ML-r²SCAN predicts that a single Sm ↔ Re site swap in MgZn2-type Re2Sm (charge: 0) has a site-exchange energy for two neighboring atoms of 3.61 eV.
ML-r²SCAN predicts that a single Co ↔ Sr site swap in Co2In2La5Sr (C2) (charge: 0) has a site-exchange energy for two neighboring atoms of 2.69 eV.
ML-r²SCAN gives a single In ↔ Al site swap in InAl5As (P4/mmm) (charge: 0) a site-exchange energy for two neighboring atoms of -0.01 eV.
ML-r²SCAN+U gives Ba and Y on each other's sites in Ba2YFe3O8 (P4/mmm) (charge: 0) a site-exchange energy for two neighboring atoms of 1.55 eV.
ML-r²SCAN gives a single Ag ↔ Hg site swap in HgAg2GeS4 (Pmn2_1) (charge: 0) a site-exchange energy for two neighboring atoms of 0.17 eV.
ML-r²SCAN predicts that a single H ↔ S site swap in C7H7Ag2BrO8S (P-1) (charge: 0) has a site-exchange energy for two neighboring atoms of 3.17 eV.
ML-r²SCAN predicts that Bi and La on each other's sites in La3BiS6 (R-3) (charge: 0) has a site-exchange energy for two neighboring atoms of 0.19 eV.
ML-r²SCAN predicts that Sr and Lu on each other's sites in Sr3Lu2Mg3O9 (R3) (charge: 0) has a site-exchange energy for two neighboring atoms of 1.31 eV.
ML-r²SCAN predicts that Fe and Mn on each other's sites in Mn3FeO8 (R-3m) (charge: 0) has a site-exchange energy for two neighboring atoms of 0.13 eV.
ML-r²SCAN gives a single In ↔ Ta site swap in TaInO4 (Pnc2) (charge: 0) a site-exchange energy for two neighboring atoms of 1.00 eV.
ML-r²SCAN predicts that Ir and Sb on each other's sites in IrBiSb (P21/c) (charge: 0) has a site-exchange energy for two neighboring atoms of 4.17 eV.
ML-r²SCAN predicts that a single B ↔ S site swap in NiB21S13 (P4_2/nmc) (charge: 0) has a site-exchange energy for two neighboring atoms of 3.65 eV.